Estimates, from a fitted model

# ML-estimated band gap energy [eV]
PrTaO4 4.40
GaN2S3Cl4 3.16
CsTa0.92Nb0.08P2O8 4.21
EuHfS3 1.22
Sr2I0.5Br1.5O 4.75
BeCr2S4 1.53
NaPSe1.98S0.02 2.07
Yb0.1Y0.9N 1.79
Li0.4Ag0.6Cd2AlSe4 2.13
Ho3Au2Br15 1.89
PbTe0.25Se0.75 0.19
HgS0.69Se0.31 0.68
Cs0.1Rb0.9Br (Fm-3m) 6.88
Ba0.99Ca0.01ZnSO 3.86
Al0.12Cd0.9Sb0.1Te0.88 1.35
GeS0.58Se0.42 1.38
Ca2VCl2O3 2.02
Li2S4SiZn 3.96
AgAlCd2S4 2.56
monoclinic Sr2NdNbO6 (C2/m, monoclinic) 3.91
Sr2.4Cd0.6SbN 1.07
In2SiP2Se3S 1.95
CoInO3 1.48
Ag2CdZn3In2Se8 1.40